# Approximate values from a learned model (not calculations)

Ba8Ca6NiIrPt16 (Amm2) was studied in ML-r²SCAN, where its predicted band gap in the presence of spin-orbit coupling equals 0.00 eV.
Within ML-r²SCAN+rVV10, Be5H4BrICuN (P21/c) is found to have a volumetric mass density of 3.09 g/cm3.